| compound | space group | case | theory | remark | transition level above valence band (+1/0) [eV] |
|---|---|---|---|---|---|
| Sr2MgC6O6N6 | R-3 | O vacancy | ML-DD-RSH-CAM | further charges may be stable | 3.3 |